Surrogate-model predictions for possibly hypothetical materials (not first-principles results)

| crystal | symmetry | functional | high-frequency relative permittivity |
|---|---|---|---|
| copper gallium scandium oxide Cu2GaScO4 | P-3m1 | ML-HSE06 | 4.74 |